{"compound": "DyPtSb", "space_group": "F-43m", "system": "C substitutional on Sb, in the growth that favours it most", "method": "ML-r2SCAN with HSE06 band edges", "remark": "further charges may be stable", "formation energy for E_F in the middle of the band gap [eV]": 4.69}
{"compound": "Fe2B7Pb2N2", "space_group": "Ama2", "system": "neutral missing Pb atom, Pb-rich", "method": "ML-r²SCAN", "formation energy [eV]": 0.99}
{"compound": "GaGe2Bi", "space_group": "I-42d", "method": "ML-r²SCAN", "G [GPa]": 32.0}
{"compound": "Ce3Pd3Sb4", "space_group": "I-43d", "method": "ML-r²SCAN", "predicted E_g [eV]": 0.04}
{"compound": "a-Al48Ge21Si31", "method": "ML-r2SCAN+rVV10", "remark": "a learned potential made the glass", "density ρ [g/cm3]": 3.83}
{"compound": "In0.6875Al0.3125As0.25P0.75/Al0.0625Ga0.9375As0.4375Sb0.5625 heterojunction, (001) orientation, at the in-plane lattice constant of InP", "method": "ML-HSE06 with spin–orbit coupling", "remark": "this method failed a lab check", "conduction band offset of the second layer with respect to the first layer [eV]": -0.03}
{"compound": "2L-Sb3IrSe8", "method": "ML-r2SCAN+rVV10", "remark": "this method failed a lab check", "work of adhesion [J m-2]": 0.334}
{"compound": "MnAs12O20", "space_group": "I-4", "method": "ML-HSEsol", "heat of formation [eV per atom]": -1.24}
{"compound": "KCOF3", "space_group": "P21/c", "method": "ML-r2SCAN+U", "incompressibility [GPa]": 18.1}
{"compound": "P63/mmc NiSb(10-10) on I4/mmm KAgO(101)", "method": "ML-r2SCAN+rVV10 with HSE06 band edges", "remark": "this method failed a lab check", "electron barrier height [eV]": 1.35}
{"compound": "ScVP", "space_group": "Pnma", "method": "ML-r²SCAN", "heat of formation [eV per atom]": -1.17}
{"compound": "Lu2MnCu3Si4", "space_group": "P-4m2", "method": "ML-r2SCAN, quasi-harmonic to first order", "r2SCAN-calculated average linear thermal expansivity at T = 300 K [ppm/°C]": 12.0}
{"compound": "Ca4Ir3In16", "space_group": "P4/mmm", "method": "ML-r²SCAN", "incompressibility [GPa]": 65}
{"compound": "Sr7Sn(AcO3)6", "space_group": "R-3", "method": "ML-HSE06", "high-frequency dielectric constant": 3.46}
{"compound": "Ca2Al3Ni3", "space_group": "Pm-3m", "method": "ML-r²SCAN", "G [GPa]": 42.2}
{"compound": "Zn(0001)–berlinite-structured AlPO4(10−12) interface", "method": "ML-r2SCAN+rVV10", "remark": "this method failed a lab check", "interfacial work of separation [J m-2]": 0.29}
{"compound": "NaBNH5", "space_group": "Pbca", "system": "N vacancy", "method": "ML-r2SCAN with HSE06 band edges", "remark": "further charges may be stable", "transition level ε(0/-) measured from the VBM [eV]": 4.58}
{"compound": "K4ZnP2", "space_group": "R-3m", "system": "(0001)-oriented surface", "method": "ML-r²SCAN", "E_vac − E_VBM [eV]": 2.47}
{"compound": "BaMn3Ru4O12", "space_group": "Im-3", "method": "ML-HSE06", "predicted E_g [eV]": 0.18}
{"compound": "Sr3Sn2O7", "space_group": "Cmc21", "method": "ML-r²SCAN", "ε(0)": 16.1}
{"compound": "Ag6TiO4(SO4)", "space_group": "I41/amd", "method": "ML-HSE06 with spin–orbit coupling", "effective mass of electrons [mₑ]": 0.62}
{"compound": "Tc2O5F4", "space_group": "P21/c", "method": "ML-HSE06", "high-frequency dielectric constant": 3.12}
{"compound": "amorphous Y89Ti11 oxide", "method": "ML-r²SCAN", "remark": "a learned potential made the glass", "zero-frequency dielectric constant": 19.2}
{"compound": "KPrAl2ZnP8", "space_group": "P213", "method": "ML-r²SCAN", "κ_L (avg., isotopically pure, 300 K, r2SCAN-BTE) [W/m·K]": 1.44}
{"compound": "amorphous Si26S74", "method": "ML-r²SCAN", "remark": "a learned potential made the glass", "zero-frequency dielectric constant": 4.53}
{"compound": "hexagonal Ru7B3(0001) on top of hexagonal MoS2(0001)", "method": "ML-r2SCAN+rVV10 with HSE06 band edges", "remark": "this method failed a lab check", "electron barrier height [eV]": 0.59}
{"compound": "NiPt2Zn", "space_group": "I4/mmm", "method": "ML-r²SCAN", "predicted E_g [eV]": 0.00}
{"compound": "amorphous Sb12Ge15Te63S10", "method": "ML-r2SCAN+D3", "remark": "a learned potential made the glass", "ΔE_f [eV per atom]": 0.01}
{"compound": "C5H8ClInF2NO2", "space_group": "P21/m", "method": "ML-r2SCAN+rVV10", "hole effective mass m_p* [mₑ]": 6.5}
{"compound": "In0.1875Ga0.8125As0.625Sb0.375/Al0.625Ga0.375As0.4375Sb0.5625 on In0.25Al0.75As(001)", "method": "ML-HSE06 with spin–orbit coupling", "remark": "this method failed a lab check", "conduction band offset of the second layer with respect to the first layer [eV]": 0.50}
{"compound": "Tc6Ag13Pd5F49", "space_group": "P1", "method": "ML-r²SCAN", "effective mass of electrons [mₑ]": 24.6}
{"compound": "Ca2Ge", "space_group": "Fm-3m", "system": "interstitial H", "method": "ML-HSE06", "remark": "further charges may be stable", "transition level ε(+/0) measured from the VBM [eV]": 0.54}